Estimated by a model fitted to DFT

Q: What does ML-estimated HSE06 give for C on O's site next to P on O's site in alpha-quartz SiO2 (P3221) (remark: shallow levels aren't counted)?
A: The ε(3+/2+) − E_v is 0.45 eV.

Task: estimate the surrogate HSE06 result for a Li interstitial adjacent to Si-site Ge in β-Si3N4.
Answer: binding energy of the complex (neutral pair from neutral constituents, positive if bound) 0.77 eV

Q: What does estimated HSE06 give for a K interstitial adjacent to Zr-site Zn in monoclinic ZrO2?
A: The binding energy of the complex (Zn(Zr)^0 + K(i)^+ -> (Zn(Zr)–K(i))^+, positive if bound) is 0.84 eV.

Task: estimate the estimated HSE06 result for C on O's site next to Li on Hf's site in monoclinic HfO2 (P21/c).
Answer: binding energy of the complex (C(O)^4+ + Li(Hf)^3- -> (C(O)–Li(Hf))^+, positive if bound) 4.69 eV

Q: What does ML-HSE06 give for a vacancy of Si next to interstitial Cr in 4H-SiC (P63mc)?
A: The binding energy of the complex (v(Si)^2- + Cr(i)^0 -> (v(Si)–Cr(i))^2-, positive if bound) is 4.86 eV.

Q: What does surrogate HSE06 give for O-site C adjacent to Zr-site Ag in zircon (ZrSiO4)?
A: The binding energy of the complex (Fermi energy at mid-gap, positive if bound) is 2.57 eV.

Q: What does estimated HSE06 give for Nb on Ga's site next to interstitial F in wurtzite GaN (P63mc)?
A: The binding energy of the complex (Nb(Ga)^2+ + F(i)^- -> (Nb(Ga)–F(i))^+, positive if bound) is 1.36 eV.

Task: estimate the estimated r2SCAN result for Ge(i) diffusion in GaSb (doubly positive).
Answer: migration barrier 1.11 eV

Task: estimate the ML-predicted HSE06 result for a Li interstitial adjacent to O-site S in α-Al2O3 (remark: shallow levels aren't counted).
Answer: E_c − ε(3+/2+) 6.8 eV

Q: What does ML-predicted HSE06 give for a Ni interstitial adjacent to Hf-site Al in zircon-type HfSiO4 (remark: shallow levels aren't counted)?
A: The ε(3+/2+) − E_v is 0.03 eV.

Task: estimate the ML-estimated HSE06 result for Mg-site Ti adjacent to O-site Br in MgO.
Answer: binding energy of the complex (Br(O)^+ + Ti(Mg)^+ -> (Br(O)–Ti(Mg))^2+, positive if bound) -0.22 eV

Task: estimate the ML-predicted HSE06 result for a Ga vacancy defect adjacent to O-site Si in InGaZnO4 (P2/m) (an ordered alloy).
Answer: binding energy of the complex (Si(O)^2+ + v(Ga)^- -> (Si(O)–v(Ga))^+, positive if bound) 6.84 eV